Machine-learning estimates for materials that may not exist (not calculations)

With ML-HSE06, we obtain for Na3Ti2Se9O2 in Pc, #7 an electronic dielectric constant of 6.2.